A neutral Al vacancy in CdSmAlSe4 (I-4) (Al-rich) was studied in ML-r2SCAN+rVV10, where its defect formation energy equals 4.6 eV.
A neutral selenium monovacancy in Ba8Bi3AsSe2 (C2) (Se-rich chemical potentials) was studied in ML-r2SCAN, where its defect formation energy equals 4.9 eV.
Within ML-r2SCAN+U, a neutral cadmium monovacancy in Ca4Cd5Sn6O20 (I4_1/a) (Cd-rich chemical potentials) is found to have a defect formation energy of 0.5 eV.
A neutral C vacancy in Nb4GaB24C (P-31m) (C-rich) was studied in ML-r2SCAN, where its defect formation energy equals 1.0 eV.